F5RuY (C2/m) was studied in ML-r²SCAN, where its electron DOS effective mass equals 6 m₀.

Within ML-r²SCAN, B3Ca4KO9 (Ama2) is found to have an electron DOS effective mass of 0.6 m₀.